Ca2MoO5 [I4mm] by ML-r2SCAN shifted to the HSE06 gap => predicted onset above band gap 0.44 eV
MgRhPdSn [F-43m, #216] by ML-r2SCAN => predicted band gap with spin-orbit coupling 0.0 eV
BiFeNi2 [P4/mmm, #123] by ML-r2SCAN => sunlight absorbed by an opaque piece 37 %
KGdMo2O8 [P-1] by ML-r2SCAN => vibrational free energy (50 K) 67 meV/atom
NbSe2Br2 [P-1, #2] by ML-r2SCAN+rVV10 => elastic constant (C13) 9 GPa
LiPtP [P6_3/mmc, #194] by ML-r2SCAN => Young's modulus 94 GPa
Rb2Sr3I8 [P-3m1, #164] by ML-r2SCAN+rVV10 => density 3.7 g/cm³
Ba2AcPaN4 [P2/m] by ML-r2SCAN+rVV10 => predicted least direct gap with spin-orbit coupling 0.3 eV
NiPd6Tl [P4/mmm, #123] by ML-r2SCAN => volume 15 Å³ per atom
monoclinic hafnium triselenide (001) deposited on tetragonal copper aluminum disulfide (101) by ML-r2SCAN+rVV10 with HSE06 band edges => conduction offset (film less substrate) -2.1 eV
MgMnVF6(100) slab [P4_2nm, #102] by ML-r2SCAN+U => filled surface states above valence top 0.34 eV
Y2Pd3GaV4 [P-4m2, #115] by ML-r2SCAN => least unscreened plasma energy over polarisations 1.6 eV